Output of a DFT surrogate for materials that may not exist (not simulated directly)

amorphous Fe68B29W3 by ML-r2SCAN (remark: a learned potential made the glass) → density (d) 7.75 g/cm3
a-Al-Zr-Si-Ti-O (cation ratio Al:Zr:Si:Ti = 30:28:24:18) by ML-r²SCAN+rVV10 (remark: a learned potential made the glass) → density (d) 3.74 g/cm3
amorphous gallium-lutetium-tellurium (16 at.% Ga, 12 at.% Lu and 72 at.% Te) by ML-r²SCAN+rVV10 (remark: a learned potential made the glass) → density (d) 5.87 g/cm3
a-Si-Ge-Ca-O (cation ratio Si:Ge:Ca = 49:41:10) by ML-r²SCAN+rVV10 (remark: a learned potential made the glass) → density (d) 3.01 g/cm3